Estimates for ideal, clean interfaces

Crystal  Theory  Remark  Result
film of Ce (111) on Ta-terminated ε-TaN-structured TaN (0001)  ML-predicted r²SCAN+rVV10  this method has passed no lab check, and failed one on pairs that react  separation work 3.99 J m⁻²
cubic YMg (100)/cubic HfN (100) stack  ML-predicted r²SCAN+rVV10  -  ideal work of separation (W_sep) 1.91 J m⁻²
C15 MgCu2 (110)/rutile IrO2 (110) stack  ML-predicted r²SCAN+rVV10  -  ideal work of separation (W_sep) 3.11 J m⁻²
Pm-3m HoRh(110) on R3m InSe(0001)  ML-predicted r²SCAN+rVV10  this method failed a lab check: work of separation  ideal work of separation (W_sep) 1.34 J m⁻²
tetragonal Ti2N (110)/cubic AgBr (111) stack  ML-predicted r²SCAN+rVV10  this method failed a lab check: work of separation  ideal work of separation (W_sep) 2.82 J m⁻²
Cmmm BiTi8O7(010) on Fm-3m Li2Te(111)  ML-predicted r²SCAN+rVV10  this method failed a lab check: work of separation  ideal work of separation (W_sep) 0.57 J m⁻²
tetragonal CuGaSe2 (110)/orthorhombic Bi2S3 (100) stack  ML-predicted r²SCAN+rVV10  -  ideal work of separation (W_sep) 0.39 J m⁻²
cubic CoSi2 (111)/tetragonal SnO (001) stack  ML-predicted r²SCAN+rVV10  this method failed a lab check: work of separation  ideal work of separation (W_sep) 0.64 J m⁻²
Fm-3m DyH2(111) on I4/mmm Cs2HgO2(001)  ML-predicted r²SCAN+rVV10  this method failed a lab check: work of separation  ideal work of separation (W_sep) 0.43 J m⁻²
orthorhombic Ti6Ge5 (010)/hexagonal YB2 (10-11) stack  ML-predicted r²SCAN+rVV10  -  ideal work of separation (W_sep) 2.54 J m⁻²
cubic InSb (111)A/trigonal CaMg2Bi2 (0001) stack  ML-predicted r²SCAN+rVV10  -  ideal work of separation (W_sep) 0.89 J m⁻²
film of La (111) on S-terminated Ti2SC (0001)  ML-predicted r²SCAN+rVV10  this method has passed no lab check, and failed one on pairs that react  separation work 2.85 J m⁻²
kagome CoSn (0001)/cubic InSb (111)B stack  ML-predicted r²SCAN+rVV10  this method failed a lab check: work of separation  ideal work of separation (W_sep) 2.31 J m⁻²
fcc Al (100)/cubic ScPd3 (110) stack  ML-predicted r²SCAN+rVV10  -  ideal work of separation (W_sep) 4.16 J m⁻²
P63/mmc Ti(0001) on Cmcm NiB(111)  ML-predicted r²SCAN+rVV10  -  ideal work of separation (W_sep) 4.97 J m⁻²
rock-salt HoAs (100)/tetragonal GeO2 (100) stack  ML-predicted r²SCAN+rVV10  this method failed a lab check: work of separation  ideal work of separation (W_sep) 0.88 J m⁻²
rutile CoF2 (110)/cubic KCl (110) stack  ML-predicted r²SCAN+rVV10  -  ideal work of separation (W_sep) 0.48 J m⁻²
film of Au (001) on BaO-terminated BaZrO3 (001)  ML-predicted r²SCAN+rVV10  this method failed a lab check: a work of adhesion's change between two substrates  separation work 0.85 J m⁻²
Pmmn Cu3Al(100) on I41/a BaAu2O4(110)  ML-predicted r²SCAN+rVV10  this method failed a lab check: work of separation  ideal work of separation (W_sep) 3.1 J m⁻²
film of Ir (001) on HfN (001)  ML-predicted r²SCAN+rVV10  this method has passed no lab check, and failed one on pairs that react  separation work 4.56 J m⁻²
cubic YH2 (111)/scheelite-type CaZnF4 (112) stack  ML-predicted r²SCAN+rVV10  this method failed a lab check: work of separation  ideal work of separation (W_sep) 1.51 J m⁻²
tetragonal Sn (101)/tetragonal Rb2CaH4 (001) stack  ML-predicted r²SCAN+rVV10  this method failed a lab check: work of separation  ideal work of separation (W_sep) 0.41 J m⁻²
rhombohedral TlSbTe2 (0001)/chalcopyrite AgGaTe2 (101) stack  ML-predicted r²SCAN+rVV10  -  ideal work of separation (W_sep) 0.36 J m⁻²
CsCl-type TbZn (111)/B2 TiTc (100) stack  ML-predicted r²SCAN+rVV10  -  ideal work of separation (W_sep) 3.81 J m⁻²